Machine-learning estimates, not calculations

monoclinic HfO2, nearest-neighbour pair of a single S atom replacing O and the Y-on-Hf substitution / ML-estimated HSE06 (remark: shallow levels aren't counted) / transition level below conduction band (+1/-1): 3.4 eV
4H-SiC, Cl_C-Cl_Si pair / surrogate HSE06 / charge-conserving binding energy for Cl_C(+3) + Cl_Si(+1) → Cl_C–Cl_Si(+4): 0.28 eV